{"compound": "BaCrF4", "space_group": "P42/mbc", "method": "ML-r2SCAN+U and HSE06", "total (electronic + ionic) dielectric constant": 8.5}
{"compound": "Zn(ClO3)2", "space_group": "P2_1", "method": "ML-r2SCAN+U", "ΔHf [eV per atom]": -0.42}
{"compound": "1L-Sb2Te3/Zn(10-10)", "method": "ML-r2SCAN+rVV10 with HSE06 band edges", "remark": "this method failed a lab check", "n-type Schottky barrier height [eV]": -0.15}
{"compound": "AuYN2", "space_group": "Pna2_1", "system": "(110) facet, from the bulk band edges", "method": "ML-DFT-r2SCAN", "valence band maximum below the vacuum level [eV]": 4.37}
{"compound": "Ca2Ge7O16", "space_group": "P-4b2", "system": "interstitial Sr", "method": "an ML model of the study of a defect (r2SCAN, against HSE06's band edges, with one trapped carrier's self-interaction removed)", "remark": "further charges may be stable", "defect formation energy at mid-gap under the most favorable growth conditions [eV]": -0.72}
{"compound": "PtGe", "space_group": "R-3m", "method": "ML-r2SCAN+rVV10", "bulk modulus B [GPa]": 157}
{"compound": "SnReO4I", "space_group": "P21", "method": "ML-DFT-HSE06", "predicted electronic band gap [eV]": 2.42}
{"compound": "K2Ca2USe6", "space_group": "C2/m", "system": "Se migration by the vacancy mechanism, charge: -2, path: the easiest", "method": "ML-r2SCAN on a learned potential's paths", "Em [eV]": 0.97}
{"compound": "CsK2U3Cl9", "space_group": "P63/mmc", "system": "(10-10) surface", "method": "ML-r2SCAN+rVV10", "E_vac − EF [eV]": 2.57}
{"compound": "Mo(110) on YF3(010) (β-YF3 structure)", "method": "ML-r2SCAN+rVV10 with HSE06 band edges", "n-type Schottky barrier height [eV]": 3.44}
{"compound": "LiHfS2", "space_group": "Fd-3m", "method": "ML-DFT-PBEsol", "electron-phonon resistivity at 300 K [micro-ohm cm]": 45.6}
{"compound": "SrMg2P2", "space_group": "I4/mmm", "method": "ML-PBEsol+U", "total (electronic + ionic) dielectric constant": 20.8}